Properties predicted by machine learning for possibly hypothetical materials (not calculations):

Compound; Symmetry; Method; max. longitudinal piezo coefficient e [C/m²]
Na4CdAlSi4O12Cl; I-4, No. 82; ML-DFT-r2SCAN; 0.26
Ag2CdGeSe4; Pna2_1, No. 33; ML-DFT-r2SCAN; 0.30
NaZnInSe3 (sodium zinc indium selenide); Cm, No. 8; ML-r2SCAN+rVV10 and r2SCAN; 0.29
Ac3RbGeS7; P6_3, No. 173; ML-DFT-r2SCAN; 0.65
Cu2MgTiS4 (copper magnesium titanium sulfide); Pmn2_1, No. 31; ML-DFT-r2SCAN; 0.28
Ag2TeSe2O; Cc, No. 9; ML-r2SCAN+rVV10 and r2SCAN; 1.54
Cr2OF8; P1; ML-r2SCAN+U+rVV10 and HSE06; 0.23
Mg4Se3S; R3m; ML-DFT-r2SCAN; 0.31
Ca2CdAsP; Cmc21; ML-DFT-r2SCAN; 0.60
Bi2ZnAlO6 (bismuth zinc aluminum oxide); R3, No. 146; ML-r2SCAN+U and HSE06; 2.78
MgBe4Cd4Hg2Te11; Imm2; ML-r2SCAN+rVV10 and r2SCAN; 0.09
BeS; F-43m; ML-DFT-r2SCAN; 0.25
LaHfF7 (lanthanum hafnium fluoride); P2_1, No. 4; ML-DFT-r2SCAN; 0.31
BaMgGe2O4; Ama2, No. 40; ML-r2SCAN+U and HSE06; 0.49
Cd2OS; Cmc2_1, No. 36; ML-DFT-r2SCAN; 1.66
LaAl3(AsO3)4; R32, No. 155; ML-DFT-r2SCAN; 0.56